Surrogate-model predictions

Compound, Method, Remark, Work of separation [J/m²]
P63/mmc Ho(10-10) on Im-3m W(111), estimated r²SCAN+rVV10, -, 3.96
Pm-3m FeCo(110) on P63/mmc MgMoN2(10-12), estimated r²SCAN+rVV10, this method failed a lab check: work of separation, 3.17
R-3m PtCoO2(0001) on I-42m Cu2CdGeTe4(110), estimated r²SCAN+rVV10, this method failed a lab check: work of separation, 3.23
LiCl(100) [Fm-3m]/CuCrO2(11-20) [R-3m], estimated r²SCAN+rVV10, -, 0.7